At the ML-r2SCAN meta-GGA level, the samarium/boron phosphide (110) contact shows an interface energy per unit area of -1.54 J/m².
According to ML-r2SCAN meta-GGA, NbSi2 on AlP(001) has an interface energy per unit area of 1.67 J/m².
At the ML-r2SCAN meta-GGA level, the lanthanum monosilicide/c-BN(110) contact shows an interface energy per unit area of 2.81 J/m².
According to ML-r2SCAN meta-GGA, the ScCu/cadmium selenide (10-10) contact has an interface energy per unit area of -1.30 J/m².
According to ML-r2SCAN meta-GGA, the YRh2/germanium(110) contact has an interface energy per unit area of -0.03 J/m².
According to ML-r2SCAN meta-GGA, the HfOs/In2AsP(001) contact has an interface energy per unit area of 0.61 J/m².
According to ML-r2SCAN meta-GGA, the Sc5Si3/boron phosphide (001) contact has an interface energy per unit area of 0.58 J/m².
At the ML-r2SCAN meta-GGA level, the Ta3Sb/zinc oxide (10-10) contact shows an interface energy per unit area of -0.40 J/m².
According to ML-r2SCAN meta-GGA, the trinickel boride/zinc oxide (000-1) contact has an interface energy per unit area of 1.73 J/m².
At the ML-r2SCAN meta-GGA level, AuPb2 on 6H-SiC(0001) shows an interface energy per unit area of 1.77 J/m².
At the ML-r2SCAN meta-GGA level, the AuGa2/indium phosphide (001) contact shows an interface energy per unit area of 0.55 J/m².
According to ML-r2SCAN meta-GGA, the NbIr/silicon(111) contact, with N segregation has an interface energy per unit area of -0.29 J/m².
At the ML-r2SCAN meta-GGA level, V3Sb on SiGe(001) shows an interface energy per unit area of 0.96 J/m².
At the ML-r2SCAN meta-GGA level, the iron germanide/4H-SiC(000-1) contact shows an interface energy per unit area of 2.22 J/m².
According to ML-r2SCAN meta-GGA, the Cu2As/InAlP2(110) contact has an interface energy per unit area of 0.46 J/m².
According to ML-r2SCAN meta-GGA, the PtCoO2/silicon(001) contact has an interface energy per unit area of -4.82 J/m².